Crystal, Symmetry, Case, Functional, Remark, Result
CaLa4Ag5, No. 123, -, ML-r²SCAN, -, elastic modulus c12 40 GPa
Ni2InAlSe4, No. 82, -, ML-r²SCAN, -, magnetic moment 0.122 μB per atom
Ba3Zr2Se6, No. 167, -, ML-r2SCAN+rVV10, -, transverse speed of sound 2.24 km s⁻¹
Y8Sn5Si, I-4, -, ML-r²SCAN, -, interconnect figure of merit ρλ 314 ×10⁻¹⁶ Ω m²
MgAlBO4, No. 74, -, ML-r2SCAN shifted to the HSE06 gap, -, 589 nm birefringence 0.0188
Rh6Zn2GeS, No. 225, -, ML-r²SCAN, -, Im(ε) at 633 nm 26.3
scandium(III) sulfide, No. 2, -, ML-HSE, -, below-bandgap Fresnel reflectance 0.188
Mg2MoO4(TeO3), No. 4, -, ML-r²SCAN, -, "highest transverse thin-film piezoelectric coefficient e_31,f 0.40 C/m²"
Cu2BeI4, No. 121, -, ML-r2SCAN+rVV10 shifted to the HSE06 gap, -, birefringence Δn at long wavelengths 0.0147
Y6AsTe2Se3, No. 12, -, ML-r2SCAN+rVV10, -, largest principal value of ω_p 3.64 eV
Ca3Fe2Ga9, No. 71, -, ML-r²SCAN, -, volume 18.3 Å^3/atom
"a-PbO–TiO2–ZrO2 (59 mol% PbO, 31 mol% TiO2, 10 mol% ZrO2)", -, -, ML-r2SCAN+rVV10, a learned potential made the glass, mean bond length ⟨d⟩ 2.228 Å
Mg16Sn7Si8CN32, No. 1, -, ML-r2SCANh, -, magnetic moment 0.000 μB per atom
Th2Te3Se, No. 11, -, ML-r2SCAN+rVV10 and r2SCAN, -, integrated intensity of the strongest infrared absorption band 414 km/mol
SmScSeS2, No. 33, -, ML-r2SCAN + spin-orbit coupling, 4f levels left out, r²SCAN energy gap with spin-orbit interaction 1.69 eV
RbTbP4O12, P21/c, -, ML-r2SCAN shifted to the HSE06 gap, -, Abbe value 80
Cs12Sr3Rh2N30O9, No. 139, -, ML-r²SCAN, -, stabilisation energy of the hole polaron 204 meV
VScSb2Al2, No. 164, -, ML-r²SCAN, -, volume 21.0 Å^3/atom
HfMg4Al2FeS10, No. 14, -, ML-r²SCAN, -, F_vib including zero-point energy at 200 K 28.0 meV/atom
CaCrSn(PO4)3, R-3, -, ML-r2SCAN+U shifted to the HSE06 gap, -, absorption coefficient at 589 nm from direct transitions 0.0 per μm
K3CoTe2, No. 62, -, ML-r²SCAN, -, elastic modulus c13 13 GPa
Co3NiAg2, No. 11, -, ML-r²SCAN, -, VLT (10 nm film) 24.8 %
SrZnFe(PO4)2, P-1, at 300 K, ML-r2SCAN+U, -, wave-like tunneling share of κ_L in percent 20.4
Pd8IrGe2, Immm, -, ML-r²SCAN, -, reflectance at a wavelength of 633 nm 64.1 %